Machine-learning estimates for known or invented materials.

## tetragonal MoO2(101) with a cubic ScAl3(100) overlayer, lattice match 2
ML-r²SCAN+rVV10 results
remark: this method failed a lab check
work of interfacial separation: 2.90 J m⁻²

## BiAl0.25Sc0.75O3/AgNbO3 on SrZrO3(001)
an ML model of a dielectric-dependent hybrid+SOC results
remark: this method failed a lab check
valence-band edge of the first layer above that of the second layer: -0.15 eV